Estimates, from a fitted model

For each compound: ML-estimated energy gap [eV]; ML-estimated θ_D [kelvin]; ML-estimated bulk modulus [GPa]; ML-estimated T_m [kelvin]
BaZnGe2Te4Se is 1.20, 170, 26.9, 1021
MoSe0.7Te1.3 (No. 194) is 1.15, 220, 43.6, 1431
Cr0.68Co0.32S (Fm-3m) is 0.47, 400, 85, 1493
La3Sm2Ge9N17 is 3.08, 470, 142, 1738
Li0.4GeDyRb0.6 is 0.46, 210, 35.4, 1400
NiAsAgSe2 is 0.61, 210, 64, 902
Li2EuGe0.8Si0.2S4 (No. 121) is 2.53, 300, 45.8, 1287
GaPdS7Au3 is 1.27, 190, 37.7, 890
Gd0.85Yb0.15CrO3 is 2.83, 520, 200, 2501
SrHgTeF is 1.73, 170, 46.4, 1131
KTlO2 is 2.48, 290, 84, 1383
Ba0.57Co0.43TiO3 is 2.24, 440, 125, 1753
K9Te6Sb is 1.61, 140, 14.8, 981
Co3WS6 is 0.86, 290, 53, 1279
Rb0.25Li0.75InSe2 is 2.46, 200, 30.1, 1114
MgSnO2 is 2.61, 360, 61, 1384
CeBr3O9 is 3.70, 240, 30.7, 601
KPr2As2Ag3Se8 is 1.60, 190, 39.3, 1072
Zn3Hg4W5S3O26 is 3.68, 240, 55, 1021
NdSmSTeO is 1.86, 230, 69, 1884
HoGaO3 is 5.09, 500, 188, 2112
CsGa(GeSe3)2 is 2.29, 180, 22.3, 988
RbSmCoS3 is 1.42, 220, 33.0, 1402
PdSe1.84S0.16 is 0.63, 200, 42.5, 958